# Properties predicted by machine learning for possibly hypothetical materials

Task: estimate the ML-r²SCAN+rVV10 result for Ca₂SbCl (space group I4₁/amd).
Answer: E(VB) − E(VB−1) 0.01 eV

Task: estimate the ML-r²SCAN+rVV10 result for SrSeS₃ (space group P2₁2₁2₁).
Answer: cohesive energy E_c including the spin-orbit interaction 3.8 eV atom⁻¹

Task: estimate the ML-r²SCAN shifted to the HSE06 gap result for RbThO(AsO4) (space group C2/c).
Answer: 589 nm refractive index 1.8

Q: What does ML-DFT-r2SCAN give for the (10-11) surface of LaMg2 (space group P63/mmc)?
A: The half the trace of the surface stress tensor (tensile positive) is 0.5 N/m.